Machine-learning estimates, not calculations

Q: What does surrogate r2SCAN+rVV10 give for C-terminated Ti₃AlC(001) with a CuZn(110) overlayer (remark: this method has passed no lab check, and failed one on pairs that react)?
A: The work of separation (WoS) is 2.57 J/m2.

Q: What does surrogate r2SCAN+rVV10 give for I41/amd Mo2N(100) on Fdd2 Au2O3(110) (remark: this method failed a lab check: work of separation)?
A: The work of interfacial separation is 4.7 J/m2.

Q: What does surrogate r2SCAN+rVV10 give for Fm-3m ErAs(100) on Pnma SrZnO2(001) (remark: this method failed a lab check: work of separation)?
A: The work of interfacial separation is 1.27 J/m2.

Q: What does surrogate r2SCAN+rVV10 give for the orthorhombic RuGa₂(001)/rhombohedral CaGa₂As₂(10-14) interface?
A: The work of interfacial separation is 1.46 J/m2.

Task: estimate the surrogate r2SCAN+rVV10 result for P63/mmc Co(0001) on I41/amd Sn(100).
Answer: work of interfacial separation 2.74 J/m2

Q: What does surrogate r2SCAN+rVV10 give for the tetragonal KAlF₄(001)/cubic MgS(100) interface?
A: The work of interfacial separation is 0.19 J/m2.

Q: What does surrogate r2SCAN+rVV10 give for the orthorhombic Cs₂S₃(110)/trigonal BaMg₂As₂(0001) interface?
A: The work of interfacial separation is 0.32 J/m2.

Q: What does surrogate r2SCAN+rVV10 give for Cmcm BaPd(010) on Pnnm CuSe2(101)?
A: The work of interfacial separation is 2.54 J/m2.

Q: What does surrogate r2SCAN+rVV10 give for the orthorhombic HfTe₅(010)/rhombohedral GaGeTe(0001) interface (remark: this method failed a lab check: work of separation)?
A: The work of interfacial separation is 0.22 J/m2.

Task: estimate the surrogate r2SCAN+rVV10 result for the hexagonal NbN(10-12)/tetragonal CuAl₂(110) interface.
Answer: work of interfacial separation 3.25 J/m2

Q: What does surrogate r2SCAN+rVV10 give for the cubic KMgH₃(110)/orthorhombic YScO₃(001) interface?
A: The work of interfacial separation is 1.98 J/m2.

Task: estimate the surrogate r2SCAN+rVV10 result for Zn(0001) on BiOCl(001) (matlockite structure) (remark: this method failed a lab check: a work of adhesion's change between two substrates).
Answer: work of separation (WoS) 0.27 J/m2

Task: estimate the surrogate r2SCAN+rVV10 result for LaB₆(111) with a Fe(110) overlayer (remark: this method has passed no lab check, and failed one on pairs that react).
Answer: work of separation (WoS) 2.97 J/m2

Q: What does surrogate r2SCAN+rVV10 give for the cubic CsPbCl₃(100)/tetragonal BaSrTi₂O₆(110) [perovskite (100)] interface?
A: The work of interfacial separation is 1.14 J/m2.

Q: What does surrogate r2SCAN+rVV10 give for Cmcm ScGe(010) on Fd-3m Ge(110) (remark: this method failed a lab check: work of separation)?
A: The work of interfacial separation is 1.86 J/m2.

Q: What does surrogate r2SCAN+rVV10 give for the hexagonal Pt₂Si₃(0001)/trigonal ZrTe₂(0001) interface?
A: The work of interfacial separation is 1.05 J/m2.

Q: What does surrogate r2SCAN+rVV10 give for the trigonal SiTe₂(10-10)/TiO₂(101) [I4₁/amd] interface (remark: this method failed a lab check: work of separation)?
A: The work of interfacial separation is 0.23 J/m2.

Q: What does surrogate r2SCAN+rVV10 give for I4/mcm Pt3Ge(211) on P63/mmc Ta2GaC(0001)?
A: The work of interfacial separation is 5.16 J/m2.

Task: estimate the surrogate r2SCAN+rVV10 result for the tetragonal Pt₂Si(100)/orthorhombic InS(100) interface (remark: this method failed a lab check: work of separation).
Answer: work of interfacial separation 1.08 J/m2

Task: estimate the surrogate r2SCAN+rVV10 result for the tetragonal TaMoN(001)/cubic Co₂MnSi(111) interface.
Answer: work of interfacial separation 2.68 J/m2

Task: estimate the surrogate r2SCAN+rVV10 result for the cubic Sr₃SnO(100)/cubic Pt(110) interface.
Answer: work of interfacial separation 3.43 J/m2

Task: estimate the surrogate r2SCAN+rVV10 result for the tetragonal Pd₄Se(110)/trigonal SrMg₂Bi₂(10-11) interface (remark: this method failed a lab check: work of separation).
Answer: work of interfacial separation 2.11 J/m2

Q: What does surrogate r2SCAN+rVV10 give for the cubic Pd(100)/cubic CoCr₂O₄(100) interface (remark: this method failed a lab check: work of separation)?
A: The work of interfacial separation is 1.71 J/m2.

Task: estimate the surrogate r2SCAN+rVV10 result for Fm-3m LaSe(100) on I-42d SiO2(001) (remark: this method failed a lab check: work of separation).
Answer: work of interfacial separation 1.83 J/m2